Task: estimate the ML-r²SCAN with HSE06 band edges result for a Se dopant on an O site (SeO) in ordered Sn0.5Si0.5O2 in I41/amd (in the growth environment that most promotes this defect) (remark: further charges may be stable).
Answer: E_f(q = -1, EF = E_VBM) 8.0 eV

Task: estimate the ML-r²SCAN with HSE06 band edges result for Cu on Zn's site in ZnNiGe2O6 in P21/c (in the growth that favours it most) (remark: further charges may be stable).
Answer: E_f(q = -1, EF = E_VBM) 3.7 eV

Q: What does ML-r²SCAN+rVV10 with HSE06 band edges give for a vanadium dopant on a Ga site in BiIn2GaS6 (bismuth indium gallium sulfide) in P21/m (in the growth environment that most promotes this defect) (remark: further charges may be stable)?
A: The E_f(q = -1, EF = E_VBM) is 3.4 eV.

Task: estimate the ML-r²SCAN+rVV10 with HSE06 band edges result for Ta on Sn's site in Zn2SnSe4 in I-4 (in the growth that favours it most) (remark: further charges may be stable).
Answer: E_f(q = -1, EF = E_VBM) 3.6 eV

Task: estimate the ML-r²SCAN+rVV10 with HSE06 band edges result for B on Si's site in Mg2SnSiAs4 in I-4 (in the growth that favours it most) (remark: further charges may be stable).
Answer: E_f(q = -1, EF = E_VBM) 2.4 eV

Q: What does ML-r²SCAN+rVV10 with HSE06 band edges give for a Sb vacancy (VSb) in ordered In0.25Al0.75Sb in P212121 (in the growth environment that most promotes this defect) (remark: further charges may be stable)?
A: The E_f(q = -1, EF = E_VBM) is 3.2 eV.

Q: What does ML-r²SCAN+rVV10 with HSE06 band edges give for a Cl dopant on an O site (ClO) in SrO (strontium oxide) in Pnma (in the growth environment that most promotes this defect) (remark: further charges may be stable)?
A: The E_f(q = -1, EF = E_VBM) is 7.6 eV.

Task: estimate the ML-r²SCAN with HSE06 band edges result for P on Si's site in Ga2SiS in I-42d (in the growth that favours it most) (remark: further charges may be stable).
Answer: E_f(q = -1, EF = E_VBM) 3.2 eV